Machine-learning estimates, not calculations

{"formula": "ZnS", "sg": "F-43m", "case": "nickel interstitial migration, zinc-blende, doubly positive", "xc": "estimated HSE06", "migration barrier [eV]": 0.83}
{"formula": "ZrO2", "sg": "P42/nmc", "case": "Nb migration by the vacancy mechanism, tetragonal, on Zr's site, paired with a vacancy of Zr, charge -3", "xc": "ML-predicted HSE06", "migration barrier [eV]": 3.44}